Surrogate-model predictions

ML-r2SCAN+rVV10 predicts that P6/mmm SrPd5(10-10) on Pm-3m TiTc(110) has a work of separation of 4.3 J/m². ML-r2SCAN+rVV10 predicts that P4_2/mnm Ti2N(110) on an Immm Sr2PdO3(001) substrate (remark: this method failed a lab check: work of separation) has a work of separation of 2.7 J/m². ML-r2SCAN+rVV10 gives C2/m TaAs2(20-1) on P6/mmm ThIr5(10-10) a work of separation of 3.3 J/m². ML-r2SCAN+rVV10 gives P-3m1 TiTe2(0001) on a Pn-3m Cu2O(111) substrate (remark: this method failed a lab check: work of separation) a work of separation of 0.8 J/m². ML-r2SCAN+rVV10 gives P4_2/mnm MoO2(100) on an Im-3m Fe(110) substrate a work of separation of 2.6 J/m². ML-r2SCAN+rVV10 gives Pm-3m SrTl(110) on a Pm-3m BaMoO3(110) substrate a work of separation of 1.8 J/m². ML-r2SCAN+rVV10 gives I4/mmm Y2BiO2(001) on a R-3m Bi(0001) substrate a work of separation of 1.5 J/m². ML-r2SCAN+rVV10 predicts that Cmcm ScGe(001) on a P-3m1 Ta2C(10-10) substrate has a work of separation of 3.5 J/m². ML-r2SCAN+rVV10 predicts that Pm-3m YAg(110) on P-3m1 MgI2(0001) (remark: this method failed a lab check: work of separation) has a work of separation of 0.3 J/m². ML-r2SCAN+rVV10 predicts that Pm-3m VIr3(110) on a Pnma YF3(010) substrate (remark: this method failed a lab check: work of separation) has a work of separation of 0.7 J/m². ML-r2SCAN+rVV10 gives P4_2/mnm RuO2(100) on an Ia-3 Dy2O3(110) substrate (remark: this method failed a lab check: work of separation) a work of separation of 1.5 J/m². ML-r2SCAN+rVV10 gives P6/mmm VB2(10-11) on a P6/mmm YCo5(10-10) substrate a work of separation of 4 J/m².